Machine-learning estimates, not calculations

Task: estimate the estimated r2SCAN+rVV10 result for the CuPd (110)–LaScO₃ (001) (orthorhombic perovskite type) interface (remark: this method failed a lab check: a work of adhesion's change between two substrates).
Answer: work of separation 1.4 J/m²

Task: estimate the estimated r2SCAN+rVV10 result for P63/mmc MoTe2(0001) on Ima2 Ba2In2O5(100).
Answer: work of separation 0.44 J/m²

Q: What does estimated r2SCAN+rVV10 give for P6/mmm NbAu2(10-10) on Pnma PdGe(011)?
A: The work of separation is 3.39 J/m².

Task: estimate the estimated r2SCAN+rVV10 result for a Fm3̄m Au (100)/P6/mmm YCu₅ (101̄0) junction.
Answer: work of separation 3.29 J/m²

Task: estimate the estimated r2SCAN+rVV10 result for a Pm3̄m ZrRh₃ (100)/P4/mmm NbRu (111) junction.
Answer: work of separation 4.98 J/m²

Q: What does estimated r2SCAN+rVV10 give for a Pm3̄m Sc₃InN (110)/P6₃/mcm Zr₅Si₃ (101̄0) junction?
A: The work of separation is 2.84 J/m².

Task: estimate the estimated r2SCAN+rVV10 result for a Cmcm NiB (010)/Pmn2₁ Cu₂MgSiS₄ (010) junction (remark: this method failed a lab check: work of separation).
Answer: work of separation 1.1 J/m²

Q: What does estimated r2SCAN+rVV10 give for an I4/m Ta₄N₅ (001)/Fm3̄m CaO (100) junction (remark: this method failed a lab check: work of separation)?
A: The work of separation is 1.54 J/m².

Q: What does estimated r2SCAN+rVV10 give for a P6/mmm YGa₂ (0001)/I4/mcm Hf₂Si (211) junction?
A: The work of separation is 2.89 J/m².

Task: estimate the estimated r2SCAN+rVV10 result for a Pnma Nb₂C (100)/R3̄m Ba₃Nb₂O₈ (0001) junction (remark: this method failed a lab check: work of separation).
Answer: work of separation 1.78 J/m²

Q: What does estimated r2SCAN+rVV10 give for a Fd3̄m C (100)/Fm3̄m RbCl (100) junction?
A: The work of separation is 0.31 J/m².

Q: What does estimated r2SCAN+rVV10 give for P3121 AlPO4(0001) on P42/mbc SeO2(100)?
A: The work of separation is 0.87 J/m².

Q: What does estimated r2SCAN+rVV10 give for a P6₃/mmc Ti₂GaN (0001)/Fm3̄m PtSn₂ (110) junction?
A: The work of separation is 3.29 J/m².

Q: What does estimated r2SCAN+rVV10 give for P21/m ZrS3(001) on Pnna BiTaO4(010)?
A: The work of separation is 0.23 J/m².

Q: What does estimated r2SCAN+rVV10 give for a Pm3̄m SrZrO₃ (110)/P3₂21 SiO₂ (011̄1) junction?
A: The work of separation is 2.51 J/m².

Task: estimate the estimated r2SCAN+rVV10 result for a P6₃/mmc Os (0001)/F4̄3m BeTe (111)B junction (remark: this method failed a lab check: work of separation).
Answer: work of separation 1.69 J/m²

Q: What does estimated r2SCAN+rVV10 give for a Cmc2₁ MoP₂ (010)/P6₂22 NbGe₂ (101̄1) junction?
A: The work of separation is 2.08 J/m².

Task: estimate the estimated r2SCAN+rVV10 result for the K (110)–B-terminated ScB₂ (0001) (aluminium diboride type) interface (remark: this method has passed no lab check, and failed one on pairs that react).
Answer: work of separation 1.82 J/m²

Task: estimate the estimated r2SCAN+rVV10 result for a Pmmn Cu₃Sn (001)/Pm3̄m RuAl (111) junction.
Answer: work of separation 3.86 J/m²

Q: What does estimated r2SCAN+rVV10 give for a P6₃/mmc Ti₃Al (101̄0)/I4/mcm Mo₂B (101) junction?
A: The work of separation is 4.93 J/m².

Q: What does estimated r2SCAN+rVV10 give for an I4/m Ga₂Te₅ (101)/I4̄2d MgGeP₂ (110) junction?
A: The work of separation is 1 J/m².

Q: What does estimated r2SCAN+rVV10 give for a Pm3̄m TiRe (110)/R3̄ MgTiO₃ (011̄2) junction (remark: this method failed a lab check: work of separation)?
A: The work of separation is 2.16 J/m².

Q: What does estimated r2SCAN+rVV10 give for a P4₂/mnm MoO₂ (101)/P6̄m2 NbN (101̄0) junction?
A: The work of separation is 2.19 J/m².

Q: What does estimated r2SCAN+rVV10 give for Imm2 Cu2SnTe3(010) on P6/mmm SrAg5(10-10)?
A: The work of separation is 1.33 J/m².